## PS2 [Pa-3]
ML-r²SCAN results
estimated band gap volume deformation potential: 0.67 eV

## Sr4BiGaHf4O15 [Cmmm]
ML-r²SCAN results
estimated band gap volume deformation potential: -2.15 eV

## P2Se5 [Fdd2]
ML-r²SCAN+rVV10 results
estimated band gap volume deformation potential: 1.07 eV

## MnSiO3 [Pm-3]
ML-r²SCAN results
estimated band gap volume deformation potential: -1.84 eV

## La3O3N [R-3]
ML-r²SCAN results
estimated band gap volume deformation potential: 1.56 eV

## ZnGd2O4 [Imma]
ML-r²SCAN+U results
estimated band gap volume deformation potential: -0.89 eV

## Y3NbO7 [P-1]
ML-r²SCAN results
estimated band gap volume deformation potential: 0.91 eV

## Sc2(SO4)3 [R-3]
ML-r²SCAN+U results
estimated band gap volume deformation potential: -3.38 eV

## Mg4InSnN5 [Cmme]
ML-r²SCAN results
estimated band gap volume deformation potential: -3.58 eV

## O6H5Br3S [P-1]
ML-r²SCAN+rVV10 results
estimated band gap volume deformation potential: 0.39 eV

## Sm2GeO5 [C2/c]
ML-r²SCAN results
remark: 4f levels left out
estimated band gap volume deformation potential: -3.66 eV

## Zn3GaInO6 [R3m]
ML-r²SCAN results
estimated band gap volume deformation potential: -3.01 eV